Surrogate-model predictions

{"formula": "BN", "sg": "F-43m", "case": "Sc at a site normally held by B with W substituting for B as its nearest neighbour", "xc": "estimated HSE06", "remark": "shallow levels aren't counted", "ε(+2/+1) referenced to the valence band edge [eV]": 2.51}
{"formula": "wurtzite AlN", "case": "arsenic atom occupying a nitrogen site next to lithium in place of one aluminum atom", "xc": "surrogate HSE06", "remark": "shallow levels aren't counted", "transition level below conduction band (-1/-2) [eV]": 2.42}
{"formula": "4H-SiC", "sg": "P63mc", "case": "Sc occupying one C site and Cl on the Si sublattice side by side", "xc": "ML-HSE06", "binding energy (positive if they attract) (between neutral defects) [eV]": 3.12}
{"formula": "TiO2", "sg": "I41/amd", "case": "vanadium migration by the interstitial mechanism, anatase, charge +2", "xc": "surrogate r²SCAN", "migration barrier [eV]": 1.16}
{"formula": "monoclinic HfO2", "case": "complex of B in place of one Hf atom and Sr in place of one Hf atom", "xc": "ML-predicted HSE06", "binding energy at E_F = the conduction band's bottom [eV]": -0.11}
{"formula": "hexagonal La2O3", "sg": "P-3m1", "case": "nearest-neighbour pair of Ba substituting for La and the Ca-on-La substitution", "xc": "ML-estimated HSE06", "binding energy (positive if they attract) (Fermi level at mid-gap) [eV]": 0}
{"formula": "zinc-blende GaSb", "case": "missing Ga atom next to a N atom at an interstitial site", "xc": "ML-predicted HSE06", "neutral binding energy [eV]": 1.57}
{"formula": "monoclinic ZrO2", "sg": "P21/c", "case": "B on the Zr sublattice adjacent to substitutional C on the O site", "xc": "estimated HSE06", "binding energy at E_F = the conduction band's bottom [eV]": 0.35}